# Values estimated by a neural network for possibly hypothetical materials

Task: estimate the ML-r²SCAN result for CoSnSe2 [P-3].
Answer: predicted band gap 0.00 eV

Q: What does ML-r²SCAN give for cadmium orthostannate (Cd2SnO4) [P61, hexagonal]?
A: The shear modulus is 25.4 GPa.

Task: estimate the ML-r2SCAN+rVV10 result for the MgAg (100)/CaO (100) interface (remark: this method failed a lab check).
Answer: work of separation 0.79 J/m²

Q: What does ML-r2SCAN with HSE06 band edges give for a Pd dopant on a Lu site (Pd_{Lu}) in Lu1 O6 Y3 [C2, monoclinic] (remark: further charges may be stable)?
A: The transition level above valence band (0/-1) is 2.68 eV.

Q: What does an ML model of the study of adsorption in HSE06 (starting from r2SCAN's structures) give for Al1 Cd3 Sb3(100) surface [Pnma, orthorhombic]?
A: The adsorption energy of H by HSE06 is 0.52 eV.

Task: estimate the ML-r2SCAN+rVV10 result for a 1T-TaSe2 contact to monolayer ZrSe2.
Answer: unrelaxed work of separation 0.27 J/m²

Task: estimate the ML-r²SCAN result for the (110) surface of Sc5O4N [I4/m].
Answer: work function 2.53 eV

Task: estimate the ML-r²SCAN result for NH4BPO4Cl [P213].
Answer: mean electron mass 0.58 electron masses